1. Al$_3$AuGe$_2$Yb$_3$ [P-62m, no. 189]: ML-r²SCAN unscreened Drude plasma energy 2.14 eV
2. GeRu$_7$Zn$_2$ [I4/mmm, no. 139]: ML-r²SCAN unscreened Drude plasma energy 3.94 eV